Q: What does ML-r2SCAN meta-GGA give for Ba$_{3}$SrV$_{2}$O$_{9}$ [P$\bar{1}$]?
A: The vibrational free energy (600 K) is -94 meV/atom.

Q: What does ML-r2SCAN meta-GGA give for Eu$_{10}$BP$_{18}$N$_{24}$O$_{21}$ [P$\bar{3}$]?
A: The vibrational free energy (600 K) is -8 meV/atom.

Q: What does ML-r²SCAN+U give for MgBa2F6 [P42/mnm]?
A: The vibrational free energy (600 K) is -122 meV/atom.

Q: What does ML-r²SCAN+rVV10 give for Ag$_{2}$ZnSiTeO$_{3}$ [Cm]?
A: The vibrational free energy (600 K) is -119 meV/atom.

Task: estimate the ML-r²SCAN+rVV10 result for Cs$_{3}$Ce$_{3}$ZrSe$_{4}$O$_{6}$ [P$\bar{1}$].
Answer: vibrational free energy (600 K) -164 meV/atom

Q: What does ML-r2SCAN meta-GGA give for LaC$_{2}$ClO$_{6}$ [Cmc2$_{1}$]?
A: The vibrational free energy (600 K) is -18 meV/atom.

Q: What does ML-r2SCAN meta-GGA give for SrScPO [P6$_{3}$mc]?
A: The vibrational free energy (600 K) is -105 meV/atom.

Task: estimate the ML-r2SCAN meta-GGA result for Li$_{7}$N$_{2}$Br [Cmmm].
Answer: vibrational free energy (600 K) -46 meV/atom

Task: estimate the ML-r2SCAN meta-GGA result for MgZnS2 [Cm].
Answer: vibrational free energy (600 K) -112 meV/atom

Q: What does ML-r²SCAN+rVV10 give for C3H9ClN4O7 [P-1]?
A: The vibrational free energy (600 K) is 112 meV/atom.

Task: estimate the ML-r2SCAN meta-GGA result for NiHgS$_{2}$ [Pna2$_{1}$].
Answer: vibrational free energy (600 K) -168 meV/atom

Q: What does ML-r2SCAN meta-GGA give for GdAu [Cmcm]?
A: The vibrational free energy (600 K) is -253 meV/atom.